Surrogate-model predictions

Task: estimate the surrogate hybrid DFT (HSE06) result for B on Zn's site next to Hf on In's site in InGaZnO4 (P2/m) (an ordered alloy).
Answer: binding energy (positive if they attract) (B_Zn(+1) + Hf_In(+1) → B_Zn–Hf_In(+2)) -0.1 eV

Task: estimate the estimated hybrid DFT (HSE06) result for interstitial Li next to interstitial Ni in monoclinic HfO2 (P21/c).
Answer: binding energy (positive if they attract) (Fermi level at the host's own trapped hole's level) -0.56 eV

Q: What does surrogate hybrid DFT (HSE06) give for the H–C complex (Hᵢ–C_{Al}) in AlN?
A: The binding energy (positive if they attract) (C_Al(-1) + H_i(-1) → C_Al–H_i(-2)) is 1.78 eV.

Task: estimate the ML-estimated hybrid DFT (HSE06) result for the Mo–Ca complex (Mo_{In}–Ca_{In}) in bixbyite In₂O₃ (Ia-3, no. 206).
Answer: binding energy (positive if they attract) (Ca_In(-1) + Mo_In(+3) → Ca_In–Mo_In(+2)) 1.37 eV

Q: What does ML-estimated hybrid DFT (HSE06) give for interstitial Fe next to interstitial Si in diamond cubic Si (Fd-3m)?
A: The binding energy (positive if they attract) (Fermi level at the valence band's top) is 0.1 eV.

Q: What does ML-hybrid DFT (HSE06) give for the P–Cl complex (P_{N}–Cl_{N}) in GaN?
A: The binding energy (positive if they attract) (between neutral defects) is 0.1 eV.

Q: What does surrogate hybrid DFT (HSE06) give for the O–Be complex (Oᵢ–Be_{C}) in 4H-SiC?
A: The binding energy (positive if they attract) (Fermi level at the conduction band's bottom) is -0.55 eV.

Q: What does ML-predicted hybrid DFT (HSE06) give for the Li–Li complex (Li_{Al}–Li_{Al}) in theta-Al₂O₃?
A: The binding energy (positive if they attract) (Li_Al(-1) + Li_Al(0) → Li_Al–Li_Al(-1)) is 0.97 eV.

Q: What does ML-predicted hybrid DFT (HSE06) give for the Zn–Pd complex (Zn_{Ge}–Pd_{Ge}) in Ge?
A: The binding energy (positive if they attract) (Pd_Ge(+1) + Zn_Ge(-2) → Pd_Ge–Zn_Ge(-1)) is 0.9 eV.

Task: estimate the ML-estimated hybrid DFT (HSE06) result for S on O's site next to Se on O's site in beta-Ga2O3 (C2/m).
Answer: binding energy (positive if they attract) (S_O(+2) + Se_O(+2) → S_O–Se_O(+4)) -0.14 eV

Q: What does surrogate hybrid DFT (HSE06) give for the Mn–Cr complex (Mnᵢ–Crᵢ) in hexagonal La₂O₃ (P-3m1, no. 164)?
A: The binding energy (positive if they attract) (Fermi level at mid-gap) is 0.37 eV.

Task: estimate the ML-hybrid DFT (HSE06) result for the Ga–Ga complex (Ga_{Zr}–Ga_{O}) in monoclinic ZrO₂.
Answer: binding energy (positive if they attract) (between neutral defects) 4.04 eV